The ML-estimated refractive index of ZnNd2SrO5 is roughly 2.04.